Approximate values from a learned model:

As1 La2 O10 Ti3 (C222) by ML-r²SCAN+U => estimated band gap 0.43 eV
Y2MgIn3 intermetallic (Fmmm) by ML-r²SCAN+rVV10 => bulk modulus 63 GPa
AgMg(110) on LiCl(001) (rock salt structure) by ML-r²SCAN+rVV10 with HSE06 band edges => electron barrier 3.43 eV
Sr6CdHf(BO3)6 (R-3) by ML-DFT (r2SCAN) => static dielectric constant 11.7
Al2 Cl8 H12 Mg7 (P-6) by ML-DFT (r2SCAN) => hole mass 4.8 m_e
BiGaO3/PbHf0.5Ge0.5O3 heterostructure (substrate: NdScO3(001)) by an ML model of a dielectric-dependent hybrid+SOC (remark: this method failed a lab check) => electron barrier from the first layer into the second 0.16 eV
calcium tantalum nitride Ca3TaN4 (C2/m), (31-1) facet by an ML model of the study of adsorption in HSE06 (starting from r²SCAN+U's structures) => adsorption energy of CO by HSE06 -1.89 eV
Ni2Ge/InP(110) interface by ML-DFT (r2SCAN) => interface energy 0.90 J/m²
Bi2Zr4O11 (C2/c), interstitial Se by an ML model of the study of a defect (r²SCAN, against HSE06's band edges, with one trapped carrier's self-interaction removed) (remark: further charges may be stable) => defect's formation energy in mid-gap, under the growth that favours it 3.42 eV
Hf6AgPdRu4 intermetallic (I4/mmm) by ML-DFT (r2SCAN) => formation energy -0.66 eV/atom
non-crystalline germanium-silicon-antimony-tellurium-selenium (9 at.% Ge, 18 at.% Si, 22 at.% Sb, 16 at.% Te and 35 at.% Se) by ML-r²SCAN+D3 (remark: a learned potential made the glass) => estimated gap without tail states 1.39 eV
strontium niobium arsenide Sr3Nb2As4 (Pmn2_1) by ML-DFT (r2SCAN) => shear modulus 26.2 GPa
Mo1 O3 Rh1 Te3 Ti1 (C2/m) by ML-r²SCAN+rVV10 => estimated band gap 0.00 eV
non-crystalline La23.2Sc11.4B10.9O27.3N27.3 by ML-r²SCAN+rVV10 (remark: a learned potential made the glass) => Young's modulus 83 GPa
La3PdGe2 (Pnma), neutral La vacancy, La-rich by ML-DFT (r2SCAN) => formation energy 2.70 eV
Ge1 O1 Se2 Sr1 (Amm2) by ML-DFT (r2SCAN) (remark: without LO-TO splitting) => highest zone-center phonon 806 cm-1
SrAg2Al5 intermetallic (Immm), (103) facet by an ML model of the study of adsorption in HSE06 (starting from r²SCAN's structures) => adsorption energy of O by HSE06 -1.87 eV
Cmce LaOS(201) on R3m BaTiO3(11-20), fit 2 by ML-r²SCAN+rVV10 (remark: this method failed a lab check) => work of separation 1.29 J/m²
YSe/Si(100) interface by ML-r²SCAN with HSE06 band edges (remark: this method failed a lab check) => electron barrier 0.47 eV
PbGe4NH5S2 (P21) by ML-r²SCAN+rVV10 (remark: without LO-TO splitting) => highest zone-center phonon 2999 cm-1
non-crystalline Na-doped SiO2 (23 cation % Na) by ML-DFT (r2SCAN) (remark: a learned potential made the glass) => static dielectric constant 4.94
amorphous Zn82W14Ga4 oxide by ML-r²SCAN+rVV10 (remark: a learned potential made the glass) => Young's modulus 79 GPa
Zr2Hf2Ru3 intermetallic (C2/m), (201) facet by ML-DFT (r2SCAN) => work function 3.62 eV
amorphous SiO2/HfO2 with an oxide layer of 75% Eu and 25% Th by ML-DFT (r2SCAN) (remark: a learned potential made the glass; this method failed a lab check; the HfO2 is largely crystalline) => threshold shift -0.398 V